Machine-learning estimates, not calculations

a Ta2Ni(110)/Mo5Ge3(110) stack was studied in ML-estimated r2SCAN+rVV10, where its work of separation W_sep equals 4.84 J/m².

Within ML-estimated r2SCAN+rVV10, P63/mmc Cd(10-11) on Pm-3m LuMg(100) is found to have a work of separation W_sep of 2.45 J/m².

Within ML-estimated r2SCAN+rVV10, a Sr2GeSe4(100)/YAlO3(001) stack is found to have a work of separation W_sep of 0.7 J/m².

a ZrGe(001)/WC(10-11) stack was studied in ML-estimated r2SCAN+rVV10, where its work of separation W_sep equals 3.48 J/m².

a Pt2Si(101)/TaSe3(10-1) stack was studied in ML-estimated r2SCAN+rVV10, where its work of separation W_sep equals 0.71 J/m².

Within ML-estimated r2SCAN+rVV10, Fm-3m HoTe(100) on P6/mmm ZrB2(0001) is found to have a work of separation W_sep of 2.24 J/m².

P4/mmm FePd(101) on Pm-3m HoHg(111) was studied in ML-estimated r2SCAN+rVV10, where its work of separation W_sep equals 3.11 J/m².

P63/mcm Ta5N6(0001) on Fd-3m C(111) was studied in ML-estimated r2SCAN+rVV10 (remark: this method failed a lab check: work of separation), where its work of separation W_sep equals 4.41 J/m².

Within ML-estimated r2SCAN+rVV10, a Co2MnSi(110)/Ta2Se3(10-1) stack is found to have a work of separation W_sep of 1.28 J/m².

Within ML-estimated r2SCAN+rVV10, an YbPd(110)/ZnF2(101) stack (remark: this method failed a lab check: work of separation) is found to have a work of separation W_sep of 1.46 J/m².

Pm-3m LaCd(110) on Cmcm BaPd(010) was studied in ML-estimated r2SCAN+rVV10, where its work of separation W_sep equals 1 J/m².

a LaCuO3(01-12)/V3B2(201) stack was studied in ML-estimated r2SCAN+rVV10, where its work of separation W_sep equals 6.39 J/m².

Within ML-estimated r2SCAN+rVV10, Fm-3m Ni(111) on I-4 Zr3Te(110) is found to have a work of separation W_sep of 4.32 J/m².

Co(0001) bonded to MoN-terminated δ-MoN-structured MoN(11−20) was studied in ML-estimated r2SCAN+rVV10 (remark: this method has passed no lab check, and failed one on pairs that react), where its work of separation W_sep equals 3.54 J/m².

a CuS(0001)/Er(0001) stack was studied in ML-estimated r2SCAN+rVV10, where its work of separation W_sep equals 5.3 J/m².

Within ML-estimated r2SCAN+rVV10, V(110) bonded to FeB-structured TiB(210) (remark: this method has passed no lab check, and failed one on pairs that react) is found to have a work of separation W_sep of 4.79 J/m².